Crystal & Space group & Functional & Elastic tensor component C$_{33}$ [GPa] \\
\hline
B$_2$Ti$_3$ & No. 127 & ML-r2SCAN & 305 \\
InMoO$_2$Sb$_2$ & No. 139 & ML-r2SCAN & 108 \\
Rb2Mn2O3 & P21/c & ML-r²SCAN+U & 86 \\
HfSb$_2$Zn & No. 6 & ML-r2SCAN & 118 \\
AsBaCaMgSb & No. 36 & ML-r²SCAN+rVV10 & 61 \\
AlCu$_2$Ga$_4$Ir$_3$K$_4$Y$_{18}$ & No. 156 & ML-r2SCAN & 52 \\
Sc2Y2Si2C & C2/m & ML-r2SCAN & 165 \\
CuMgSm & No. 189 & ML-r2SCAN & 71 \\
AlCa$_2$O$_{14}$Ti$_4$V & No. 164 & ML-r²SCAN+U & 168 \\
O$_4$SiZn$_2$ & No. 61 & ML-r2SCAN & 183 \\
Cu$_4$Ga$_2$Sr & No. 140 & ML-r2SCAN & 184 \\
ordered Y$_2$Mg$_{0.5}$Zn$_{2.5}$ & No. 123 & ML-r2SCAN & 96 \\
Ca$_2$O$_3$Zr & No. 6 & ML-r2SCAN & 242 \\
Ga$_2$O$_4$Sr & No. 40 & ML-r2SCAN & 155 \\
NRu$_3$ & No. 20 & ML-r2SCAN & 539 \\
Be2TeS & I-4 & ML-r²SCAN+rVV10 & 128 \\